Surrogate-model predictions

film of Pt₂Si(100) [I4/mmm] on BaSiF₆(11-20) [R-3m] | estimated r2SCAN+rVV10 (remark: this method failed a lab check: work of separation) | separation work: 0.3 J m-2
film of ZrRu(100) [Pm-3m] on SnTe(100) [Fm-3m] | estimated r2SCAN+rVV10 (remark: this method failed a lab check: work of separation) | separation work: 3.2 J m-2
film of ScB₁₂(111) [Fm-3m] on Mo(111) [Im-3m] | estimated r2SCAN+rVV10 | separation work: 5.4 J m-2
film of La₂BiO₂(103) [I4/mmm] on YH₂(111) [Fm-3m] | estimated r2SCAN+rVV10 | separation work: 1.1 J m-2
film of VB(010) [Cmcm] on CaTiO₃(100) [Pnma] | estimated r2SCAN+rVV10 (remark: this method failed a lab check: work of separation) | separation work: 2.8 J m-2
film of Nb₄AlC₃(0001) [P6₃/mmc] on CaMg₂Sb₂(10-11) [P-3m1] | estimated r2SCAN+rVV10 (remark: this method failed a lab check: work of separation) | separation work: 1.8 J m-2
film of KGa₃(112) [I-4m2] on Na₃OCl(100) [Pm-3m] | estimated r2SCAN+rVV10 | separation work: 0.9 J m-2
film of BaAu₂P₄(011) [Fddd] on CdCl₂(0001) [R-3m] | estimated r2SCAN+rVV10 | separation work: 0.2 J m-2
Fm-3m Au(111) on Fm-3m DyH2(110) | estimated r2SCAN+rVV10 | separation work: 2.1 J m-2
Pm-3m SrTiO3(110) on R-3 MnTiO3(01-12) | estimated r2SCAN+rVV10 | separation work: 1.4 J m-2
film of TlAgTe(001) [Pnma] on RbSmSe₂(10-14) [R-3m] | estimated r2SCAN+rVV10 | separation work: 0.6 J m-2
film of SrTe(100) [Fm-3m] on Gd₃NbO₇(010) [Cmcm] | estimated r2SCAN+rVV10 | separation work: 0.6 J m-2
Pm-3m HoMg(100) on Fm-3m HfB12(110) | estimated r2SCAN+rVV10 | separation work: 4.3 J m-2
film of NbAu₂(11-20) [P6/mmm] on FeS₂(100) [Pa-3] | estimated r2SCAN+rVV10 (remark: this method failed a lab check: work of separation) | separation work: 2 J m-2
film of BaO(100) [Fm-3m] on Y₂S₃(10-1) [P2₁/m] | estimated r2SCAN+rVV10 | separation work: 0.8 J m-2
film of Cu₂CdSiTe₄(001) [I-42m] on CsAu(110) [Pm-3m] | estimated r2SCAN+rVV10 | separation work: 0.6 J m-2